Estimated by a model fitted to DFT

[estimated HSE06] h-BN, pair made of gallium replacing boron and oxygen replacing nitrogen (remark: shallow levels aren't counted): transition level above valence band (0/-1) = 3.82 eV
[ML-HSE06] beta-Ga2O3 (C2/m), Cu on Ga's site next to Zn on Ga's site (remark: shallow levels aren't counted): transition level above valence band (0/-1) = 1.3 eV
[surrogate HSE06] m-ZrO2, pair made of lanthanum replacing zirconium and sodium replacing zirconium (remark: shallow levels aren't counted): transition level above valence band (0/-1) = 0.71 eV
[surrogate HSE06] beta-Si3N4 (P63/m), pair made of silver replacing silicon and silicon on the nitrogen site (remark: shallow levels aren't counted): transition level above valence band (-1/-2) = 3.32 eV